Rough figures, taken from calculations and perturbed at random.

Our approximate r²SCAN estimate of the 2D migration barrier in the (0 0 1) plane for Ru interstitial migration in rhombohedral yttrium oxyfluoride (+1 charge state, unpaired electrons: 1) (remark: The lowest form's or the saddle's largest moves, in the smaller cell and then in HSE06, add up to over 0.8 Å, so HSE06's value is less sure) is about 3.82 eV.
Within approximate HSE06, the pairing energy for B_Al[0] + Nᵢ[−1] -> (B_Al–Nᵢ)[−1] (positive means attraction) for the Nᵢ–B_Al center in wurtzite aluminum nitride comes to about 1.73 eV.
Checked the approximate r2SCAN+rVV10 with HSE06 band edges conduction band discontinuity ΔEc (positive if higher in TiO₂) for a TiO₂(100) [P4₂/mnm]/monoclinic Al₂O₃(100) stack and got about -3.51 eV.
We consider the Si_Hf–N_O center in m-hafnium oxide, for which the approximate r²SCAN metastable double donor level (+2/+1) above Ev is 1.50 eV.
In this work, the metastable donor level (+1/0) above Ev for the Ti_Al–Ge_Al center in α-alumina at the approximate HSE06 level is 5.6 eV.
The approximate HSE06 prediction for the metastable triple donor level (+3/+2) above Ev of a vacancy of O next to interstitial H in bixbyite In2O3 (Ia-3) is 2.26 eV.
Evaluating the pairing energy for neutral defects (positive means attraction) for the Te_As–Ga_As center in zinc blende gallium arsenide with approximate HSE06 gives about 1.21 eV.
In this work, the segregation energy E_seg from the bulk for phosphorus incorporated interstitially in an amorphous Ti₀.₅₀(Si,Ge)0.50 film contacting Si₀.₅Ge₀.₅ (site 2 of sample 17, with 2 titanium, 3 germanium and 1 silicon neighbors) at the approximate r2SCAN (VASP, relaxed) level is about -1.40 eV.
The conduction band discontinuity ΔEc (positive if higher in InAs₀.₉₃₇₅P₀.₀₆₂₅) obtained with approximate HSE06 with spin–orbit coupling for AlGaSb (Al content 87.5%)/InAsP (P content 6.25%) on Al₀.₈₇₅Ga₀.₁₂₅Sb(001) is -1.39 eV.
If approximate HSE06 with spin–orbit coupling is used for CdSeTe (Te content 37.5%)/ZnMgTe (Zn content 31.25%) on MgSe₀.₄₃₇₅Te₀.₅₆₂₅(001), the resulting conduction band discontinuity ΔEc (positive if higher in Zn₀.₃₁₂₅Mg₀.₆₈₇₅Te) is 1.05 eV.
The solute energy difference (germanium interior minus silicon interior) obtained with approximate r²SCAN for Ga substituting for Ge or Si at the Ge/Si(001) heterointerface (1.69×10¹⁴ per cm²) is about -0.60 eV.
The approximate HSE06 result for the pairing energy for Al_Zr[−1] + Ge_Zr[−2] -> (Al_Zr–Ge_Zr)[−3] (positive means attraction) of the Ge_Zr–Al_Zr center in monoclinic zirconia is about -0.1 eV.
The short answer is that the approximate r2SCAN+rVV10 with HSE06 band edges conduction band discontinuity ΔEc (positive if higher in RbLuSe₂) for a RbLuSe₂(0001)/SrO₂(001) stack is 2.1 eV.
Applied to Si in place of Ga or In at the interface of In0.5Ga0.5As on InP(001) (1.43×10¹⁴ per cm²) (remark: another sort of site lies lower), approximate r²SCAN gives the E(Ga site, 2nd In₀.₅Ga₀.₅As atomic layer) − E(main interface site) as about 0.11 eV.
For the ΔG_seg at grain boundaries for the I impurity in Ta at T = 650 K, the approximate r²SCAN value is -1.1 eV.
For reference, the approximate HSE06 donor level (+1/0) above Ev for the P_Si–Mg_Si center in quartz (silica) (P3₂21) (remark: the host may rearrange around Mg_Si–P_Si(+1)) is 1.52 eV.
Approximate HSE06 | Al on Ga's site next to Ca on Ga's site in wurtzite GaN (P63mc) | pairing energy for neutral defects (positive means attraction) | about 0.04 eV
